Learned estimates of DFT results for real and hypothetical materials:

With ML-r²SCAN+rVV10 shifted to the HSE06 gap, we obtain for RbCsNaBP₂ (space group No. 12) a limiting efficiency of a 0.5-micrometre-thick solar cell based on the direct absorption spectrum of 6.1 %.